However they are worded, all statements below give machine-learned estimates of the named method's results, not calculations or measurements. Some random noise has been added.

ML-estimated r2SCAN puts the relaxed work of adhesion for the CuPd(110)/RuO₂(100) (rutile type) interface with 1.1e15 Cr atoms per square centimetre (remark: not checked against measurements) at 2.3 J/m².
When the RuAl(110)/ScB₂(10-11) (aluminium diboride type) boundary decorated with H at 10.7 atoms per nm² (remark: this method has passed no lab check, and failed one on pairs that react) is treated with ML-estimated r²SCAN+rVV10, the interfacial work of separation (both surfaces relaxed, impurity retained by the one that binds it more strongly) is 1.86 J/m².
Our ML-estimated r2SCAN estimate of the interfacial work of separation (both surfaces relaxed, impurity retained by the one that binds it more strongly) for an interface holding C impurities at 8.0e14 cm⁻² between Ag(111) and NiSi₂(111) (fluorite type) (remark: not checked against measurements) is 0.6 J/m².
The short answer is that the ML-estimated r2SCAN relaxed interfacial work of separation for Mg(0001)/TiB(210) (FeB type) with an amount of F equivalent to 0.78 ML between film and substrate (remark: not checked against measurements) is about 1.3 J/m².
System: Si-terminated La₂SiO₅(010) (X1 oxyorthosilicate type) covered first with B at an areal density of 11.3 nm^-2 and then with Rh(111) (remark: not checked against measurements); functional: ML-estimated r2SCAN; relaxed separation energy per unit area: 1.1 J/m².
The interfacial work of separation (both surfaces relaxed, impurity retained by the one that binds it more strongly) that ML-estimated r2SCAN assigns to Re(0001) on AlN(11-20) (wurtzite type) with 1/2 ML of Ti between them (remark: not checked against measurements) is 2.96 J/m².
Property: work of separation after relaxation; system: an interface holding an amount of F equivalent to 0.50 ML between Ti(0001) and SnO₂(110) (rutile type) (remark: not checked against measurements); ML-estimated r2SCAN value: 4.8 J/m².
Within ML-estimated r2SCAN, the work of separation (relaxed, with the impurity staying on whichever surface gives the lower energy) for CuPd(110)/MgF₂(101) (rutile type) with S at 0.19 monolayer coverage between film and substrate (remark: not checked against measurements) comes to about 0.1 J/m².
In this work, the work of separation for a film of Ru(0001) on Si-terminated La₂SiO₅(010) (X1 oxyorthosilicate type) with 0.30 ML of C at the interface (remark: this method failed a lab check: a work of adhesion's change between two substrates) at the ML-estimated r²SCAN+rVV10 level is 1.2 J/m².
Density functional theory with ML-estimated r2SCAN puts the relaxed separation energy per unit area for the interface between Pd(111) and Hf-terminated SrHfO₃(101) (orthorhombic perovskite type) containing O at an areal density of 9.0 nm^-2 (remark: not checked against measurements) at 0.78 J/m².
With the ML-estimated r²SCAN+rVV10 functional, the relaxed separation energy per unit area for Sr-terminated SrZrO₃(101) (orthorhombic perovskite type) coated with Cu(111), with Al at a coverage of 3/4 ML at the boundary (remark: this method failed a lab check: a work of adhesion's change between two substrates) works out to about 1.45 J/m².
We consider the Pd(111)/HfO₂(111) (baddeleyite structure) interface with N at 10.3 atoms per nm² (remark: not checked against measurements), for which the ML-estimated r2SCAN relaxed work of separation (impurity left on the energetically preferred surface) is about 0.1 J/m².
The work of separation obtained with ML-estimated r²SCAN+rVV10 for the Au(001)/LiTaO₃(10-10) (lithium niobate type) boundary decorated with Si at 12.1 atoms per nm² (remark: this method failed a lab check: a work of adhesion's change between two substrates) is 1.2 J/m².
The ML-estimated r²SCAN+rVV10 number for the work of separation (relaxed, with the impurity staying on whichever surface gives the lower energy) of Ag(111) on Zr-terminated CaZrO₃(010) (orthorhombic perovskite type) with 11.4 Cl atoms per square nanometre where the two meet (remark: this method failed a lab check: a work of adhesion's change between two substrates) is about 1.07 J/m².
Q: What is the ML-estimated r²SCAN+rVV10 impurity-modified work of separation for an interface holding 0.58 ML of O between TiN(001) and Pd₂Si(11-21) (Fe2P type) (remark: this method has passed no lab check, and failed one on pairs that react)? A: about 2.16 J/m².
